Surrogate-model predictions

- orthorhombic BeO<sub>2</sub>H<sub>2</sub>(001)/monoclinic GdNbO<sub>4</sub>(110) interface: ML-r2SCAN+rVV10 work of separation 1.13 J/m^2
- P4/mmm TaRu(101) on P63/mmc Lu(10-11): ML-r2SCAN+rVV10 work of separation 3.66 J/m^2
- I4/mcm CuAl2(101) on R-3m Ti5Al2C3(0001): ML-r2SCAN+rVV10 work of separation 3.58 J/m^2
- Li<sub>3</sub>PO<sub>4</sub>(010) with a La(001) overlayer: ML-r2SCAN+rVV10 (remark: this method failed a lab check: a work of adhesion's change between two substrates) work of separation 0.6 J/m^2
- monoclinic Ni<sub>3</sub>Sn<sub>4</sub>(20-1)/hexagonal LaCu<sub>2</sub>(0001) interface: ML-r2SCAN+rVV10 work of separation 2.52 J/m^2
- cubic CuCl(110)/monoclinic NiWO<sub>4</sub>(120) interface: ML-r2SCAN+rVV10 work of separation 0.42 J/m^2
- hexagonal MoP(10-10)/HfO<sub>2</sub>(100) (Pca2<sub>1</sub>) interface: ML-r2SCAN+rVV10 (remark: this method failed a lab check: work of separation) work of separation 0.95 J/m^2
- Pm-3m MgAg(110) on I4/mmm Mn2Au(001): ML-r2SCAN+rVV10 work of separation 2.15 J/m^2